# A fitted model's guesses for possibly hypothetical materials

- HfLu deposited on a-HfO2, with 7 O/nm² at the interface: ML-DFT-r2SCAN (remark: a learned potential made the glass; this method failed a lab check) effective work function 3.33 eV
- Sc3P5(20-21) surface [No. 189]: ML-DFT-r2SCAN work function 4.39 eV
- BaGa2TeO6 [No. 15]: ML-DFT-r2SCAN mean linear thermal expansion at 300 K 7.3 ppm/K
- BaHf0.75Ti0.25O3/SrHf0.75Sn0.25O3 on BaSn0.75Ge0.25O3(001): an ML model of a dielectric-dependent hybrid+SOC (remark: this method failed a lab check) electron barrier from the first layer into the second 1.89 eV
- RbYGeS4 [No. 11]: ML-r²SCAN+rVV10 shear modulus 15.0 GPa
- Rb4CuPd2O7(10-1) surface [No. 2], from the bulk band edges: ML-DFT-r2SCAN ionization energy 3.07 eV
- Hf5Ga3(11-21) surface [No. 193]: ML-DFT-r2SCAN surface energy 1.98 J/m2
- Bi2SbSe3 [P-3m1]: ML-DFT-r2SCAN formation energy -0.33 eV/atom